Surrogate-model predictions

ML-predicted HSE06 run on 4H-SiC, Cl-on-C substitution with one Cu atom in an interstitial position as its nearest neighbour finished: binding energy at E_F = the valence band's top = -1.13 eV
surrogate HSE06 run on m-HfO2, Al on Hf's site next to interstitial Fe (remark: shallow levels aren't counted) finished: energy of the 0/-1 transition below the conduction band bottom = 1.66 eV